| formula | symmetry | method | formation energy [eV/atom] |
|---|---|---|---|
| CaSrTe8Y4 | Pnma, no. 62 | ML-r²SCAN+rVV10 | -1.76 |